Estimates, from a fitted model

# ML-estimated fundamental band gap [eV]; ML-estimated zero-frequency dielectric constant; ML-estimated highest phonon frequency [cm⁻¹]; ML-estimated atomic volume Ω [Å³]; ML-estimated thermal conductivity [W/(m K)]
CrBiSe0.06S1.94O, 0.77 48 530 17.65 1.30
FeLiSe2, 0.64 14 330 21.6 4.44
Cd9GeHg3Pr2S16, 2.08 15 360 23.7 0.66
SnBi2Te3O, 0.40 320 290 28.5 0.56
orthorhombic Ba3P4Pr2S16 (Pbcn, no. 60), 3.36 11 580 25.2 0.88
Ba0.08Sr1.92ZnWO6, 3.65 24 850 12.58 2.48
monoclinic Fe2S2.5Te0.5 (Cc, no. 9), 0.77 17 410 18.80 2.94
B6Ca10Ge16S51, 3.05 12 680 21.4 1.10
KRb2BiCl6, 3.28 9 260 32.9 0.51
Rb0.2Cs1.8NaBiF6, 4.68 10 440 19.53 0.65
Cl3Hg3P, 2.87 14 430 26.0 0.405
orthorhombic AlHo3S6 (Cmc21, no. 36), 3.05 13 430 22.2 1.63
SrZrSi2S7, 2.74 13 590 22.8 0.97
AgPSe2, 1.89 17 400 22.3 0.76
CdKO4P, 4.96 8 1100 14.16 2.08
cubic Ca0.08Cd0.92F2 (Fm-3m, no. 225), 6.94 8 370 13.19 2.61
BaBe3Ag6Ge3S13, 2.59 10 540 20.4 0.54
In2PbS5Sr, 1.84 29 320 23.7 0.82
Cd2Se3Zn, 1.96 9 220 26.2 3.28
Cd0.35Zn0.65Te, 1.97 10 190 29.8 2.61
Rb0.99K0.01CaCO3F, 6.82 10 1500 15.35 1.71
Zn0.96Cu0.04O, 3.18 9 570 11.92 19.4
Na2Se4ZnZr, 1.80 22 260 23.7 0.95
hexagonal AsN3Sr2 (P63mc, no. 186), 2.74 14 890 15.81 4.23